Surrogate-model predictions

Within surrogate HSE06 hybrid DFT, Mn on Ga's site next to Zr on Ga's site in wurtzite GaN (space group P63mc) (remark: shallow levels aren't counted) is found to have a (+/2+) CTL above the VBM of 0.41 eV.
A Te-on-N substitution next to a N self-interstitial in AlN (aluminum nitride) was studied in ML-HSE06 hybrid DFT (remark: shallow levels aren't counted), where its (+/2+) CTL below the CBM equals 3.81 eV.
Diffusion of Te-site As via Te vacancies in ZnTe (zinc telluride) (q=+1) was studied in surrogate r2SCAN meta-GGA, where its migration barrier equals 1.52 eV.
Within ML-estimated HSE06 hybrid DFT, an O-on-Si substitution next to Fe in an interstitial position in 3C-silicon carbide is found to have a binding energy (O_{Si}[0] + Fe_{i}[0] -> (O_{Si}-Fe_{i})[0], > 0 is attractive) of 1.9 eV.